Output of a DFT surrogate (not calculations)

ML-r2SCAN meta-GGA predicts that Cs$_2$SbBr$_5$ (space group #107) has a predicted SOC-corrected minimum direct gap of 3.08 eV. ML-HSE06 hybrid DFT gives MgSb$_2$ (space group #15) a predicted SOC-corrected minimum direct gap of 0.74 eV. ML-r2SCAN+rVV10 predicts that ScRbI$_4$ (space group #15) has a predicted SOC-corrected minimum direct gap of 2.39 eV. ML-r2SCAN meta-GGA gives Al6Cu6TeSe2S9 (space group P-421m) a predicted SOC-corrected minimum direct gap of 1.55 eV. ML-HSE06 hybrid DFT gives magnesium tungstate (space group #15) a predicted SOC-corrected minimum direct gap of 5.22 eV. ML-r2SCAN meta-GGA predicts that GaTlSe$_3$ (space group #9) has a predicted SOC-corrected minimum direct gap of 1.28 eV. ML-r2SCAN meta-GGA gives PbCu3Ni4V16O48 (space group I-4m2) a predicted SOC-corrected minimum direct gap of 0.64 eV. ML-HSE06 hybrid DFT predicts that Ba2NbWN5 (space group Cmc21) has a predicted SOC-corrected minimum direct gap of 2.89 eV. ML-r2SCAN+rVV10 gives AgYMgTe$_3$ (space group #1) a predicted SOC-corrected minimum direct gap of 1.28 eV. ML-r2SCAN+rVV10 predicts that cesium tetrabromoaluminate (space group #62) has a predicted SOC-corrected minimum direct gap of 4.92 eV. ML-r2SCAN meta-GGA gives YGdK$_6$Sb$_4$O$_{12}$ (space group #164) a predicted SOC-corrected minimum direct gap of 3.06 eV. ML-HSE06 hybrid DFT gives Al$_4$La$_2$C$_6$N$_{12}$O$_3$ (space group #139) a predicted SOC-corrected minimum direct gap of 4.49 eV. ML-r2SCAN+rVV10 predicts that C$_8$H$_{10}$Br$_2$ (space group #15) has a predicted SOC-corrected minimum direct gap of 4.13 eV. ML-GW (G₀W₀@r2SCAN) gives LaIn(BO3)2 (space group R-3) a predicted SOC-corrected minimum direct gap of 7.20 eV. ML-r2SCAN+rVV10 predicts that K3Be2PaSe6 (space group C2/m) has a predicted SOC-corrected minimum direct gap of 1.59 eV. ML-HSE06 hybrid DFT predicts that Ce$_2$BNO$_4$ (space group #225) has a predicted SOC-corrected minimum direct gap of 2.43 eV. ML-HSE06 hybrid DFT predicts that Ge2Se3 (space group P-31m) has a predicted SOC-corrected minimum direct gap of 1.13 eV. ML-r2SCAN meta-GGA gives Rb$_4$MgZnSiSn (space group #139) a predicted SOC-corrected minimum direct gap of 0.62 eV. ML-HSE06 hybrid DFT gives Ba₃ZnTiTeO₉ (space group P6₃mc, no. 186) a predicted SOC-corrected minimum direct gap of 4.50 eV. ML-HSE06 hybrid DFT gives C$_{10}$H$_6$OS$_2$ (space group #33) a predicted SOC-corrected minimum direct gap of 3.23 eV. ML-HSE06 hybrid DFT predicts that HfBa$_2$Se$_4$ (space group #55) has a predicted SOC-corrected minimum direct gap of 1.63 eV. ML-HSE06 hybrid DFT predicts that Zr$_2$Hf$_8$N$_{11}$Cl$_7$ (space group #10) has a predicted SOC-corrected minimum direct gap of 2.77 eV. ML-r2SCAN meta-GGA gives TiCuRbS$_3$ (space group #63) a predicted SOC-corrected minimum direct gap of 0.33 eV. ML-HSE06 hybrid DFT gives GaZnFrF$_6$ (space group #74) a predicted SOC-corrected minimum direct gap of 6.39 eV.